Hf3NbZn8 (space group R3m) | ML-PBEsol + spin-orbit coupling | electrical resistivity at 300 K: 53 micro-ohm cm
orthorhombic ordered Sb₁.₇₅As₀.₂₅Ir (space group No. 71) | ML-PBEsol + spin-orbit coupling | electrical resistivity at 300 K: 48 micro-ohm cm
LaVSi3 (space group P63/mmc) | ML-r2SCAN meta-GGA | electrical resistivity at 300 K: 72 micro-ohm cm
tetragonal ZrNi₂Ga₅ (space group No. 139) | ML-r2SCAN meta-GGA | electrical resistivity at 300 K: 17 micro-ohm cm
orthorhombic LaSm₃Ir (space group No. 63) | ML-r2SCAN meta-GGA | electrical resistivity at 300 K: 150 micro-ohm cm
U2ScB6C3 (space group P6/mmm) | ML-DFT (PBEsol) | electrical resistivity at 300 K: 44 micro-ohm cm
tetragonal La₁₃Si₃Bi₂N₅ (space group No. 121) | ML-DFT (PBEsol) | electrical resistivity at 300 K: 147 micro-ohm cm
cubic Zr₃Al (space group No. 223) | ML-PBEsol + spin-orbit coupling | electrical resistivity at 300 K: 58 micro-ohm cm